According to ML-r2SCAN+rVV10, La(001) on TiO2-ended SrTiO3(001) (cubic perovskite structure) (remark: this method failed a lab check) has a work of separation of 2.73 J/m². According to ML-r2SCAN, monoclinic Mg2Ge3O8 (C2/m) (remark: without LO-TO splitting) has a highest zone-center phonon of 747 cm⁻¹.